FeGaTe3 in P21/m
functional: ML-HSE06 hybrid DFT
predicted energy gap: 0.21 eV

Ca3CrOs2O9 in P21
functional: ML-HSE06 hybrid DFT
predicted energy gap: 1.48 eV